Please note that all values here are machine-learned estimates of the indicated method's results, not actual calculations or measurements. Some random noise has been added.

Property: association energy (neutral pair from neutral constituents, energy cost of separating the pair); system: B at an interstitial site adjacent to Co at an interstitial site in cubic diamond (C); ML-estimated HSE value: 4.39 eV.
In the case of the nitrogen-bromine pair (N_i–Br_Sb) in zinc-blende GaSb (F-43m), the association energy for neutral defects (isolated defects minus complex) from ML-estimated HSE is 1.3 eV.
For reference, the ML-estimated HSE pair binding energy (isolated defects minus complex) for neutral defects for the Hf–Ru complex (Hf_i–Ru_i) in zircon-type hafnium silicate is about 1.5 eV.
With exchange and correlation described by ML-estimated HSE, the binding energy (positive if they attract) (between neutral defects) for a defect pair of substitutional As on the O site and a S interstitial defect in rutile TiO2 (P42/mnm, no. 136) is 0.13 eV.
The value we adopt for the ML-estimated HSE binding energy (positive if they attract) (between neutral defects) of a Bi–B defect pair (Bi(Ge)–B(Ge)) in tetragonal GeO2 is 3.9 eV.
We report the ML-estimated HSE binding energy of the complex (neutral defects, energy released on pairing) for the Bi–Sc complex (Bi(O)–Sc(Mg)) in MgO (magnesium oxide) (Fm3̄m, No. 225) as about 3.9 eV.
The entry for the Cr–F complex (Cr_{Ga}–F_{Sb}) in zinc blende GaSb records the ML-estimated HSE binding energy (positive if they attract) (between neutral defects) as 0.58 eV.
If ML-estimated HSE is used for vanadium replacing La neighboring interstitial Cl in rhombohedral perovskite LaAlO3, the resulting binding energy (positive if they attract) (between neutral defects) is 7.3 eV.
Going by ML-estimated HSE, the pairing energy (> 0 is attractive) for neutral defects for the (Pd_Ti + v_O) complex in rutile titanium(IV) oxide should be about 3.1 eV.
Going by ML-estimated HSE, the E<sub>b</sub> for neutral pair from neutral constituents (positive = bound) for the vacancy–Ti complex (Va<sub>P</sub>–Ti<sub>In</sub>) in zinc blende InP should be 0.9 eV.
The value we adopt for the ML-estimated HSE association energy (positive = bound) for neutral pair from neutral constituents of a selenium-on-arsenic substitution paired with an interstitial tungsten atom (Se<sub>As</sub>–W<sub>i</sub>) in CuAu-I ordered InGaAs<sub>2</sub> (an ordered alloy) is about 0.4 eV.
Note that the ML-estimated HSE binding energy of the complex (positive means attraction) for neutral pair from neutral constituents for a defect pair of the Mo vacancy and interstitial Ta (V_Mo–Ta_i) in molybdenite (molybdenum(IV) sulfide) (No. 194) is 7.10 eV.
With exchange and correlation described by ML-estimated HSE, the association energy (neutral defects, energy released on pairing) for substitutional beryllium on the gallium site next to a gold interstitial defect (Be_Ga–Auᵢ) in wurtzite GaN (P6₃mc, #186) is 2.83 eV.
Based on ML-estimated HSE, the association energy (> 0 is attractive) for neutral defects for As on S's site next to interstitial Fe in 2H-MoS2 (P63/mmc) is estimated at 1.57 eV.
The pairing energy for neutral defects (positive = bound) for the (C$_{\mathrm{i}}$–Zr$_{\mathrm{i}}$) defect complex in 2H-tungsten diselenide (P6$_{3}$/mmc, hexagonal), according to ML-estimated HSE, is 2.43 eV.
If you need the binding energy of the complex for neutral defects (positive means attraction) for P on Al's site next to interstitial F in theta-Al2O3 (C2/m), ML-estimated HSE gives 5.6 eV.
With ML-estimated HSE, the binding energy (positive if they attract) (between neutral defects) for a nearest-neighbor Br_F–O_F pair in fluorite CaF2 is 0.75 eV.
The ML-estimated HSE functional places the complex binding energy (neutral defects, energy released on pairing) for substitutional platinum on the zinc site adjacent to substitutional sulfur on the oxygen site in IGZO (InGaZnO4) (P2/m, chemically ordered alloy) at 0.0 eV.
